Estimates for ideal, clean interfaces

| Crystal | Method | Remark | Interfacial work of separation [J/m²] |
|---|---|---|---|
| Cmc21 MoP2(021) on P41212 TeO2(100) | ML-r²SCAN+rVV10 | this method failed a lab check: work of separation | 1.3 |
| Ag(111) on InTaO4(−111) (wolframite structure) | ML-r²SCAN+rVV10 | this method failed a lab check: a work of adhesion's change between two substrates | 0.8 |
| Pmmn RuB2(001) on P-3m1 PtSe2(0001) | ML-r²SCAN+rVV10 | - | 1.4 |
| hexagonal Hf(0001) grown on cubic AlP(100) | ML-r²SCAN+rVV10 | this method failed a lab check: work of separation | 3 |
| tetragonal Zr3Si(100) grown on orthorhombic Ba3GeO(010) | ML-r²SCAN+rVV10 | this method failed a lab check: work of separation | 1.4 |
| Im-3m Ta(100) on Fm-3m Ir(111) | ML-r²SCAN+rVV10 | - | 5.8 |
| cubic ZrRu(110) grown on tetragonal AlGaAs2(100) [zincblende (110)] | ML-r²SCAN+rVV10 | this method failed a lab check: work of separation | 2.7 |
| Fm-3m Au(111) on Pm-3m TbMg(100) | ML-r²SCAN+rVV10 | - | 3.2 |